Surrogate-model predictions

Formula, Symmetry, System, Theory, Remark, Result
alpha-Al2O3, "R-3c, rhombohedral", O-site As next to Al-site Y, estimated DFT-HSE06, shallow levels aren't counted, (+1/+2) level relative to the valence band maximum 1.94 eV
monoclinic HfO2, P21/c, B on Hf's site next to La on Hf's site, surrogate DFT-HSE06, shallow levels aren't counted, (−1/0) level relative to the valence band maximum 1.45 eV